Surrogate-model predictions for materials that may not exist (not simulated directly).

B3 Ge10 Nb7 in R3 / ML-r²SCAN / electrical resistivity times electron mean free path (ρ·λ) for transport along the best axis: 25.2 ×10⁻¹⁶ Ω m²
Ir1 Ru1 Ti2 in P4/mmm / ML-r²SCAN / electrical resistivity times electron mean free path (ρ·λ) for transport along the best axis: 7.8 ×10⁻¹⁶ Ω m²
Al4 Ce2 Cr6 Re11 Ti3 in Amm2 / ML-r²SCAN / electrical resistivity times electron mean free path (ρ·λ) for transport along the best axis: 22.6 ×10⁻¹⁶ Ω m²
B1 La6 Pd1 Rh5 Sc1 in I4/mmm / ML-r²SCAN / electrical resistivity times electron mean free path (ρ·λ) for transport along the best axis: 19.3 ×10⁻¹⁶ Ω m²
Pd4MnAu in P4/mmm / ML-r²SCAN / electrical resistivity times electron mean free path (ρ·λ) for transport along the best axis: 10.1 ×10⁻¹⁶ Ω m²
Ni2IrPdSi2 in P4mm / ML-r²SCAN / electrical resistivity times electron mean free path (ρ·λ) for transport along the best axis: 14.4 ×10⁻¹⁶ Ω m²
B2 Sn1 Ta5 in I4/mcm / ML-r²SCAN / electrical resistivity times electron mean free path (ρ·λ) for transport along the best axis: 19.1 ×10⁻¹⁶ Ω m²
La2 Nb1 Ta4 in P1̄ / ML-r²SCAN / electrical resistivity times electron mean free path (ρ·λ) for transport along the best axis: 12.6 ×10⁻¹⁶ Ω m²
Al3 La1 Si2 in P4/mmm / ML-r²SCAN / electrical resistivity times electron mean free path (ρ·λ) for transport along the best axis: 10.6 ×10⁻¹⁶ Ω m²
Mg3PtPd12 in P4/mmm / ML-r²SCAN / electrical resistivity times electron mean free path (ρ·λ) for transport along the best axis: 9.7 ×10⁻¹⁶ Ω m²
As1 Cs1 Pd3 in Imma / ML-r²SCAN / electrical resistivity times electron mean free path (ρ·λ) for transport along the best axis: 22.2 ×10⁻¹⁶ Ω m²
Nb8ZnC4 in I4/m / ML-r²SCAN / electrical resistivity times electron mean free path (ρ·λ) for transport along the best axis: 16.9 ×10⁻¹⁶ Ω m²
Ag3Au4Sn2 in P-1 / ML-r²SCAN / electrical resistivity times electron mean free path (ρ·λ) for transport along the best axis: 12.7 ×10⁻¹⁶ Ω m²
NiFe2 in P63/mmc / ML-r²SCAN / electrical resistivity times electron mean free path (ρ·λ) for transport along the best axis: 7.7 ×10⁻¹⁶ Ω m²
Ag1 Pt2 Sr1 in P6̄m2 / ML-r²SCAN / electrical resistivity times electron mean free path (ρ·λ) for transport along the best axis: 11.8 ×10⁻¹⁶ Ω m²
Ag3 Au9 Ba10 in P3̄c1 / ML-r²SCAN / electrical resistivity times electron mean free path (ρ·λ) for transport along the best axis: 28.2 ×10⁻¹⁶ Ω m²
Rh3 Sc1 Y2 in Cmmm / ML-r²SCAN / electrical resistivity times electron mean free path (ρ·λ) for transport along the best axis: 14.0 ×10⁻¹⁶ Ω m²
La2Mg2In2Ag8Pd5 in P1 / ML-r²SCAN / electrical resistivity times electron mean free path (ρ·λ) for transport along the best axis: 15.3 ×10⁻¹⁶ Ω m²
Ni3 Sr1 Zn2 in P6/mmm / ML-r²SCAN / electrical resistivity times electron mean free path (ρ·λ) for transport along the best axis: 6.78 ×10⁻¹⁶ Ω m²
P4 Te3 in R3̄m / ML-r2SCAN+rVV10 / electrical resistivity times electron mean free path (ρ·λ) for transport along the best axis: 86 ×10⁻¹⁶ Ω m²
Al5 Rh4 Ti1 in P4̄2m / ML-r²SCAN / electrical resistivity times electron mean free path (ρ·λ) for transport along the best axis: 18.1 ×10⁻¹⁶ Ω m²
Fe14GaSi in P4/mmm / ML-r²SCAN / electrical resistivity times electron mean free path (ρ·λ) for transport along the best axis: 11.5 ×10⁻¹⁶ Ω m²
Au1 S4 Ti2 in R3̄m / ML-r²SCAN / electrical resistivity times electron mean free path (ρ·λ) for transport along the best axis: 21.7 ×10⁻¹⁶ Ω m²
Bi3 Ni2 Pd3 in C2/m / ML-r²SCAN / electrical resistivity times electron mean free path (ρ·λ) for transport along the best axis: 12.8 ×10⁻¹⁶ Ω m²
Ir2 Ni1 in Cmcm / ML-r²SCAN / electrical resistivity times electron mean free path (ρ·λ) for transport along the best axis: 6.22 ×10⁻¹⁶ Ω m²
Ge2 N1 O2 Sr2 Ti6 in Cmmm / ML-r²SCAN / electrical resistivity times electron mean free path (ρ·λ) for transport along the best axis: 19.9 ×10⁻¹⁶ Ω m²
Pd1 Ru2 Ti1 in I4̄2m / ML-r²SCAN / electrical resistivity times electron mean free path (ρ·λ) for transport along the best axis: 7.8 ×10⁻¹⁶ Ω m²
Mn1 Sb3 in Pmm2 / ML-r2SCAN+rVV10 / electrical resistivity times electron mean free path (ρ·λ) for transport along the best axis: 15.8 ×10⁻¹⁶ Ω m²
Al1 Au4 Cu5 in P1̄ / ML-r2SCAN+rVV10 / electrical resistivity times electron mean free path (ρ·λ) for transport along the best axis: 9.0 ×10⁻¹⁶ Ω m²
Ni1 Pd1 Si1 Ti1 in I4/mmm / ML-r²SCAN / electrical resistivity times electron mean free path (ρ·λ) for transport along the best axis: 16.8 ×10⁻¹⁶ Ω m²
Hf3S4 in P63/m / ML-r²SCAN / electrical resistivity times electron mean free path (ρ·λ) for transport along the best axis: 44.8 ×10⁻¹⁶ Ω m²
B1 Pt6 Sc2 Ti15 Zn10 in P4/mmm / ML-r²SCAN / electrical resistivity times electron mean free path (ρ·λ) for transport along the best axis: 19.1 ×10⁻¹⁶ Ω m²